| crystal | space group | functional | result |
|---|---|---|---|
| BaInF6 | P2/c | ML-r²SCAN and HSE06 | R (below Eg) 0.0488 |
| Sc3MoO6(BO3) | P6_3 | ML-r²SCAN | max. longitudinal piezo voltage constant g 42 mV m/N |
| Na3TcO2(CN)4 | P-1 | ML-r²SCAN | Debye characteristic temperature 301 K |
| Ag2InBr5 | P2_1/c | ML-HSE | estimated direct band gap with SOC 2.55 eV |
| LaScAg2 | P4/mmm | ML-r²SCAN | elastic anisotropy index Aᵁ 0.75 |
| cobalt monogermanide | Pnma | ML-r²SCAN | maximum phonon gap 0 cm^-1 |
| Bi6GeSe10 | R-3m | ML-r²SCAN+rVV10 shifted to the HSE06 gap | RI at 589 nm (along c) 5.48 |
| CaTbSiO4(OH) | P2_12_12_1 | ML-r²SCAN | highest polar LO phonon frequency 3226 cm^-1 |